Surrogate-model predictions

Pm-3m LiTl(100) on Cc Cu2SiSe3(010)
functional: ML-r2SCAN+rVV10
remark: this method failed a lab check: work of separation
work of separation: 1.29 J m⁻²